Surrogate-model predictions

Task: estimate the estimated r2SCAN+rVV10 result for SiS2 (110) (Ibam) grown on K2SiF6 (110) (Fm-3m).
Answer: work of separation 0.22 J m⁻²

Task: estimate the estimated r2SCAN+rVV10 result for I4/m Ti4O5(100) on P63/mmc PdTe(10-11).
Answer: work of separation 2.18 J m⁻²

Task: estimate the estimated r2SCAN+rVV10 result for a film of Zn (0001) on fluorite-structured SrF2 (110) (remark: this method failed a lab check: a work of adhesion's change between two substrates).
Answer: work of separation 0.37 J m⁻²

Task: estimate the estimated r2SCAN+rVV10 result for ScNi2 (100) (Fd-3m) grown on NbIr (101) (P4/mmm).
Answer: work of separation 4.21 J m⁻²

Task: estimate the estimated r2SCAN+rVV10 result for Pmmn Cu3Al(001) on R-3 MgPdF6(0001) (remark: this method failed a lab check: work of separation).
Answer: work of separation 4.6 J m⁻²

Task: estimate the estimated r2SCAN+rVV10 result for CoSi (100) (P2_13) grown on NaScO2 (10-14) (R-3m) (remark: this method failed a lab check: work of separation).
Answer: work of separation 1.32 J m⁻²

Q: What does estimated r2SCAN+rVV10 give for Fm-3m Cu(110) on I4/mmm Ba2SnO4(001) (remark: this method failed a lab check: work of separation)?
A: The work of separation is 0.95 J m⁻².

Q: What does estimated r2SCAN+rVV10 give for Ni (110) (Fm-3m) grown on CaPtF6 (11-20) (R-3) (remark: this method failed a lab check: work of separation)?
A: The work of separation is 1.71 J m⁻².

Q: What does estimated r2SCAN+rVV10 give for Be (0001) (P6_3/mmc) grown on 4H SiC (0001)B (remark: this method failed a lab check: work of separation)?
A: The work of separation is 3.13 J m⁻².

Q: What does estimated r2SCAN+rVV10 give for TbAs (100) (Fm-3m) grown on MoB2 (10-11) (R-3m)?
A: The work of separation is 2.38 J m⁻².

Task: estimate the estimated r2SCAN+rVV10 result for MoO2 (101) (P4_2/mnm) grown on SrMg2Sb2 (0001) (P-3m1) (remark: this method failed a lab check: work of separation).
Answer: work of separation 1.34 J m⁻²

Task: estimate the estimated r2SCAN+rVV10 result for ZrO2 (110) (Fm-3m) grown on Ge2ON2 (110) (Cmc2_1).
Answer: work of separation 2.22 J m⁻²

Task: estimate the estimated r2SCAN+rVV10 result for Ba2ZrS4 (001) (I4/mmm) grown on Sr4As2O (001) (I4/mmm).
Answer: work of separation 1.14 J m⁻²

Q: What does estimated r2SCAN+rVV10 give for K3OI (100) (Pm-3m) grown on B6O (01-12) (R-3m)?
A: The work of separation is 2.41 J m⁻².

Q: What does estimated r2SCAN+rVV10 give for LaMg2 (111) (Fd-3m) grown on Mg2Si (110) (Fm-3m) (remark: this method failed a lab check: work of separation)?
A: The work of separation is 1.64 J m⁻².

Q: What does estimated r2SCAN+rVV10 give for P63/mmc RhTe(10-10) on R-3m PtTe(0001)?
A: The work of separation is 0.44 J m⁻².

Q: What does estimated r2SCAN+rVV10 give for Al (100) (Fm-3m) grown on ZnSiAs2 (100) (I-42d) (remark: this method failed a lab check: work of separation)?
A: The work of separation is 1.02 J m⁻².

Task: estimate the estimated r2SCAN+rVV10 result for Cu3Sn (001) (Pmmn) grown on W2C (111) (Pbcn).
Answer: work of separation 3.29 J m⁻²

Task: estimate the estimated r2SCAN+rVV10 result for TaSi2 (10-10) (P6_422) grown on CdO (100) (Fm-3m) (remark: this method failed a lab check: work of separation).
Answer: work of separation 2.21 J m⁻²

Q: What does estimated r2SCAN+rVV10 give for NiGe (101) (Pnma) grown on TiRe (110) (Pm-3m)?
A: The work of separation is 4.29 J m⁻².

Q: What does estimated r2SCAN+rVV10 give for Nb2C (201) (Pnma) grown on W (110) (Im-3m)?
A: The work of separation is 4.6 J m⁻².

Task: estimate the estimated r2SCAN+rVV10 result for LaGa2 (10-11) (P6/mmm) grown on BiTi8O7 (010) (Cmmm).
Answer: work of separation 1.61 J m⁻²

Q: What does estimated r2SCAN+rVV10 give for MgSiAs2 (110) (I-42d) grown on Na2HgO2 (001) (I4/mmm)?
A: The work of separation is 0.45 J m⁻².

Q: What does estimated r2SCAN+rVV10 give for Mo2B (001) (I4/mcm) grown on Rb2HgO2 (101) (I4/mmm) (remark: this method failed a lab check: work of separation)?
A: The work of separation is 0.5 J m⁻².

Task: estimate the estimated r2SCAN+rVV10 result for MnPt (101) (P4/mmm) grown on Hf (0001) (P6_3/mmc).
Answer: work of separation 4.28 J m⁻²

Task: estimate the estimated r2SCAN+rVV10 result for P6/mmm YCu5(0001) on F-43m BN(111)A (remark: this method failed a lab check: work of separation).
Answer: work of separation 2.76 J m⁻²

Q: What does estimated r2SCAN+rVV10 give for Pd3Te2 (021) (Cmcm) grown on Ti (10-11) (P6_3/mmc)?
A: The work of separation is 3.71 J m⁻².

Q: What does estimated r2SCAN+rVV10 give for SrNbO3 (010) (Pnma) grown on Cu6Sn5 (001) (C2/c)?
A: The work of separation is 1.71 J m⁻².

Q: What does estimated r2SCAN+rVV10 give for P63/mmc Ti2InN(0001) on Immm V3B4(112)?
A: The work of separation is 4.79 J m⁻².

Q: What does estimated r2SCAN+rVV10 give for HfGe2 (010) (Cmcm) grown on Sb2S3 (100) (Pnma) (remark: this method failed a lab check: work of separation)?
A: The work of separation is 1.33 J m⁻².

Task: estimate the estimated r2SCAN+rVV10 result for Cmce LaOS(110) on Immm K2PtS2(011).
Answer: work of separation 0.89 J m⁻²

Task: estimate the estimated r2SCAN+rVV10 result for AgAlO2 (10-10) (P6_3/mmc) grown on AgScO2 (0001) (R-3m).
Answer: work of separation 0.86 J m⁻²